Machine-learning estimates, not calculations

We ran ML-r2SCAN+rVV10 on La(100) [Fm-3m]/TiRe(100) [Pm-3m] and found that its work of separation is 3.68 J/m².
When Nb5B6(010) [Cmmm]/YB4(001) [P4/mbm] is calculated with ML-r2SCAN+rVV10, the work of separation is 5.24 J/m².
When P42/mnm IrO2(100) on R-3m AgInO2(01-12) is calculated with ML-r2SCAN+rVV10 (remark: this method failed a lab check: work of separation), the work of separation is 2.19 J/m².
We ran ML-r2SCAN+rVV10 on MgPd(100) [Pm-3m]/HfN(100) [Fm-3m] and found that its work of separation is 3.3 J/m².
When P63/mmc AlTi4N3(0001) on Fm-3m Li2Se(110) is calculated with ML-r2SCAN+rVV10 (remark: this method failed a lab check: work of separation), the work of separation is 1.55 J/m².
We ran ML-r2SCAN+rVV10 on WB(001) [I41/amd]/CsPbCl3(110) [Pm-3m] (remark: this method failed a lab check: work of separation) and found that its work of separation is 0.66 J/m².
We ran ML-r2SCAN+rVV10 on I4/mcm Zr2Ni(211) on Pm-3m Ca3PN(100) (remark: this method failed a lab check: work of separation) and found that its work of separation is 2.02 J/m².
We ran ML-r2SCAN+rVV10 on Nb3B2(100) [P4/mbm]/AuZn(110) [Pm-3m] and found that its work of separation is 3.2 J/m².
We ran ML-r2SCAN+rVV10 on ScS(100) [Fm-3m]/SrHfO3(010) [Pnma] (remark: this method failed a lab check: work of separation) and found that its work of separation is 0.94 J/m².
We ran ML-r2SCAN+rVV10 on ZnTe(100) [F-43m]/MgCl2(0001) [P-3m1] and found that its work of separation is 0.17 J/m².
We ran ML-r2SCAN+rVV10 on ZrO2(001) [P42/nmc]/InP(100) [F-43m] and found that its work of separation is 0.63 J/m².
When LiZn(100) [Fd-3m]/FePd(001) [P4/mmm] is calculated with ML-r2SCAN+rVV10, the work of separation is 2.8 J/m².
We ran ML-r2SCAN+rVV10 on BP(110) [F-43m]/CaSc2O4(001) [Pnma] and found that its work of separation is 1.59 J/m².
When Pm-3m SrMg(111) on R-3m PtCoO2(0001) is calculated with ML-r2SCAN+rVV10, the work of separation is 4.6 J/m².
We ran ML-r2SCAN+rVV10 on Pt(110) [Fm-3m]/ThRh3(110) [Pm-3m] and found that its work of separation is 4.97 J/m².
When GaSb(100) [F-43m]/ZnFe2O4(100) [Fd-3m] is calculated with ML-r2SCAN+rVV10, the work of separation is 1.82 J/m².